Surrogate-model predictions for materials that may not exist (not simulated directly):

According to ML-r2SCAN, In4CS4 (No. 36) has a r2SCAN band gap before spin-orbit correction of 1.21 eV.